amorphous SiZrOxNy (Si:Zr = 93:7, O:N = 81:19) by ML-r2SCAN+rVV10 (remark: a learned potential made the glass) => mass density (ρ) 2.6 g/cm3
amorphous Si₀.₆₄Zr₀.₂₁Sr₀.₁₅O₁.₈₅ by ML-r2SCAN+rVV10 (remark: a learned potential made the glass) => energy of formation -3.2 eV atom⁻¹
(101) tetragonal PtNi surface [No. 123] by ML-BEEF-vdW, on RPBE's structures => BEEF-vdW adsorption energy of HCOO -0.9 eV
(213̄0) hexagonal MnRbH₃ surface [No. 194] by ML-r2SCAN meta-GGA => ionisation energy 2.6 eV